# A fitted model's guesses for real and hypothetical materials (not calculations)

Rb2Sc6Pb9O27 [C2/c], (11-1) surface | ML-r²SCAN | IP 5.7 eV
GaTiSbO6 [P42nm], (110) surface | ML-r²SCAN | IP 7.9 eV
MnScTiO₅ [Pnma], (211) surface plane | ML-r²SCAN | IP 5.8 eV
ScNbO₄ [Cmcm], (112) surface plane | ML-r²SCAN | IP 7.3 eV
La₃SbO₄Cl₄ [Pnma], (101) surface plane | ML-r²SCAN | IP 6.1 eV
NiB₄O₇ [Pmn2₁], (120) surface plane | ML-r²SCAN | IP 6.9 eV
K₂Ba₂Se₃ [C2/c], (021) surface plane | ML-r2SCAN+rVV10 | IP 3.9 eV
CsCd₄P₃ [P4/mmm], (112) surface plane | ML-r2SCAN+rVV10 | IP 4.1 eV
BaB₂C₂ [Pnnm], (010) surface plane | ML-r²SCAN | IP 1.3 eV
ordered KTa₀.₅Nb₀.₅B₂O₆ [C2/m], (001) surface plane | ML-r²SCAN | IP 5.7 eV
BaMg2In2N4 [P4/m], (210) surface | ML-r²SCAN | IP 3.4 eV
Nb₅(NH₂)N₈ [C2/m], (001) surface plane | ML-r²SCAN | IP 4.8 eV
LiBiSeS [R3m], (10-11) surface plane | ML-r2SCAN+rVV10 | IP 5.0 eV
FeTiB2O6 [C2/c], (20-1) surface | ML-r2SCAN+U | IP 5.5 eV
B₂As₈Se₉ [P2/m], (13-1) surface plane | ML-r2SCAN+rVV10 | IP 5.4 eV
Zn₂Be₃S₅ [C2], (10-2) surface plane | ML-r²SCAN | IP 6.6 eV